Calculated results with some random noise added

α-quartz germanium dioxide, diffusion of interstitial Fe, +3 charge state, unpaired electrons: 5; approximate DFT-r2SCAN; migration barrier E_m in the [0 0 1] direction 0.2 eV
diamond cubic silicon, (C_i–Ga_Si) defect complex; approximate DFT-HSE06; binding energy of the complex ((Ga_Si–C_i)^1- formed from Ga_Si^1- + C_i^0, positive = bound) 0.55 eV
3C-silicon carbide, migration of the Se_Si–V_Si pair, neutral, unpaired electrons: 2; approximate DFT-r2SCAN (remark: In r2SCAN the search met a form with two or more host atoms on other elements' sites, 1.6 eV under the path's top); E_mig for 3D diffusion 5.24 eV
α-quartz silica, (P_Si–B_Si) defect complex; approximate DFT-HSE06; (1+/0) defect level above the top of the valence band 0.31 eV
monoclinic hafnium oxide (P21/c), (F_O–Al_Hf) defect complex; approximate DFT-HSE06 (remark: the host may rearrange around Al_Hf–F_O(+2)); (2+/1+) defect level above the top of the valence band -0.34 eV
α-Al2O3 (R-3c), La on Al's site next to Zn on Al's site; approximate DFT-HSE06; binding energy of the complex (neutral defects, positive = bound) 0.58 eV
C-type scandium oxide, (Zr_Sc–Mg_Sc) defect complex; approximate DFT-HSE06; (1+/0) defect level above the top of the valence band 1.42 eV
monoclinic zirconia, (Sr_Zr–Ca_Zr) defect complex; approximate DFT-HSE06 (remark: the host may rearrange around Ca_Zr–Sr_Zr(+1); a lower state of Ca_Zr–Sr_Zr(+1) may be missing; the host may rearrange around Ca_Zr(0); the host may rearrange around Sr_Zr(+2)); binding energy of the complex (Fermi level at the host's own trapped hole's level, positive = bound) 1.92 eV
rutile titanium dioxide, diffusion of interstitial Cl, -1 charge state; approximate DFT-r2SCAN (remark: r2SCAN's barrier changed by +0.42 eV from the smaller supercell to the larger, so it may not be converged in the cell's size; In r2SCAN another form that isn't compact lies up to 0.5 eV below the one that the barrier counts from); E_mig for 3D diffusion 1.05 eV
wurtzite aluminum nitride, (Mg_Al–Be_Al) defect complex; approximate DFT-HSE06; binding energy of the complex ((Be_Al–Mg_Al)^0 formed from Be_Al^0 + Mg_Al^0, positive = bound) 0.56 eV
beta-gallium oxide (C2/m), (In_Ga–Ca_Ga) defect complex; approximate DFT-HSE06; (0/1-) defect level above the top of the valence band 0.98 eV
diamond (carbon), (C_i–S_C) defect complex; approximate DFT-HSE06 (remark: the host may rearrange around S_C–C_i(0)); binding energy of the complex (neutral defects, positive = bound) 5.92 eV
monoclinic IGZO (P2/m), (V_O–Zn_Ga) defect complex, ordered mixed crystal; approximate DFT-HSE06; binding energy of the complex ((Zn_Ga–V_O)^1- formed from Zn_Ga^1- + V_O^0, positive = bound) 0.35 eV
wurtzite gallium nitride (P63mc), (H_i–C_Ga) defect complex; approximate DFT-HSE06; binding energy of the complex ((C_Ga–H_i)^0 formed from C_Ga^1+ + H_i^1-, positive = bound) 2.72 eV
rutile tin dioxide (P42/mnm), (V_Sn–V_O) defect complex; approximate DFT-HSE06 (remark: v_O–v_Sn(+2) can rearrange into a lower defect; the host may rearrange around v_O–v_Sn(+2); a lower state of v_O–v_Sn(+2) may be missing; v_O–v_Sn can rearrange into a lower defect; v_Sn(0) can rearrange into a lower defect; the host may rearrange around v_Sn(0); v_Sn can rearrange into a lower defect); binding energy of the complex ((V_O–V_Sn)^2+ formed from V_O^2+ + V_Sn^0, positive = bound) 2.06 eV
zinc-blende gallium arsenide (F-43m), (Si_Ga–O_As) defect complex; approximate DFT-HSE06; binding energy of the complex (neutral defects, positive = bound) 1.17 eV
rhombohedral perovskite lanthanum aluminate, (F_O–Ca_La) defect complex; approximate DFT-HSE06; binding energy of the complex ((Ca_La–F_O)^1+ formed from Ca_La^0 + F_O^1+, positive = bound) -0.02 eV
beta-silicon nitride (P63/m), (V_N–P_Si) defect complex; approximate DFT-HSE06 (remark: P_Si–v_N can rearrange into a lower defect); (2+/0) defect level above the top of the valence band 1.52 eV
HfSiO4 (I41/amd), P on Si's site next to a vacancy of Hf; approximate DFT-HSE06 (remark: P_Si–v_Hf can rearrange into a lower defect); (1-/3-) defect level above the top of the valence band 2.31 eV